strontium sulfide (SrS) (No. 225), (210) facet, from the bulk band edges by ML-HSE06 => ionization potential 5.19 eV
zinc tungsten oxide (ZnW₆O₁₂) (No. 142), (110) facet, from the bulk band edges by ML-HSE06 => ionization potential 5.84 eV
Zn3Ni2C3SO10 (Cc), (33-1) surface, from the bulk band edges by ML-r2SCAN => ionization potential 6.38 eV
BiBaS₂F(001) slab (No. 129), from the bulk band edges by ML-r²SCAN+rVV10 => ionization potential 5.30 eV
cesium gallium zirconium bromide (CsGaZrBr₆) (No. 163), (101̄1) facet, from the bulk band edges by ML-HSE06 => ionization potential 6.45 eV
Sr₃GeSe₅(110) slab (No. 140), from the bulk band edges by ML-HSE06 => ionization potential 5.22 eV
calcium tantalum oxide (CaTa₂O₆) (No. 162), (112̄0) facet, from the bulk band edges by ML-HSE06 => ionization potential 8.69 eV
barium neodymium copper oxide (BaNdCuO₃) (No. 63), (150) facet, from the bulk band edges by ML-r2SCAN (remark: 4f levels left out) => ionization potential 3.82 eV
mercury zinc telluride (HgZnTe₂) (No. 26), (102) facet, from the bulk band edges by ML-HSE06 => ionization potential 5.36 eV
CdSiAs₂(110) slab (No. 122), from the bulk band edges by ML-r2SCAN => ionization potential 5.14 eV
bismuth chloride (BiCl₃) (No. 148), (101̄1) facet, from the bulk band edges by ML-r²SCAN+rVV10 => ionization potential 7.84 eV
calcium tin bismuth sulfide (Ca₃Sn₂Bi₁₀S₂₀) (No. 15), (111) facet, from the bulk band edges by ML-HSE06 => ionization potential 4.89 eV
zinc beryllium ruthenium sulfide (Zn₇Be₈RuS₁₆) (No. 1), (21̄5) facet, from the bulk band edges by ML-r2SCAN => ionization potential 5.20 eV
CuLa₃O₂S₃(100) slab (No. 62), from the bulk band edges by ML-r2SCAN => ionization potential 4.60 eV
zinc tantalum oxide (ZnTa₂O₆) (No. 15), (001) facet, from the bulk band edges by ML-r2SCAN => ionization potential 7.78 eV
cadmium platinum oxide (CdPt₃O₆) (No. 65), (111) facet, from the bulk band edges by ML-r²SCAN+U => ionization potential 5.41 eV
zirconium titanium zinc nitride (Zr₃Ti₂Zn₅N₁₀) (No. 8), (132) facet, from the bulk band edges by ML-r2SCAN => ionization potential 4.48 eV
rubidium silver sulfide (RbAgS) (No. 62), (100) facet, from the bulk band edges by ML-HSE06 => ionization potential 4.21 eV
Ca6Al3GaO12 (Pnnm), (001) surface, from the bulk band edges by ML-r2SCAN => ionization potential 5.68 eV
Y2BiCuSe5 (Cc), (021) surface, from the bulk band edges by ML-HSE06 => ionization potential 5.69 eV
Ca2LaHf2B3O12 (P-1), (101) surface, from the bulk band edges by ML-r²SCAN+rVV10 => ionization potential 6.73 eV
thallium vanadium oxide (TlV₃O₉) (No. 15), (010) facet, from the bulk band edges by ML-r2SCAN => ionization potential 8.80 eV
BiSbS₃(201) slab (No. 62), from the bulk band edges by ML-r²SCAN+rVV10 => ionization potential 5.76 eV
Tl2AgF8 (C2/m), (201) surface, from the bulk band edges by ML-r2SCAN => ionization potential 8.57 eV
Ca5Sb2P2 (Cmce), (110) surface, from the bulk band edges by ML-HSE06 => ionization potential 3.80 eV
GaLaOSe₂(120) slab (No. 29), from the bulk band edges by ML-HSE06 => ionization potential 5.83 eV
scandium aluminum titanium oxide (ScAlTiO₅) (No. 9), (010) facet, from the bulk band edges by ML-HSE06 => ionization potential 8.39 eV
magnesium cadmium fluoride (MgCdF₆) (No. 148), (011̄2) facet, from the bulk band edges by ML-HSE06 => ionization potential 10.89 eV
Mg₂BaSi₃O₉(100) slab (No. 2), from the bulk band edges by ML-HSE06 => ionization potential 7.36 eV
MgO (P3221), (10-10) surface, from the bulk band edges by ML-r²SCAN+rVV10 => ionization potential 6.04 eV
K2AgNbS4 (Fddd), (010) surface, from the bulk band edges by ML-r²SCAN+rVV10 => ionization potential 5.81 eV
ZnB3O4(OH)3 (P21/c), (10-2) surface, from the bulk band edges by ML-HSE06 => ionization potential 8.61 eV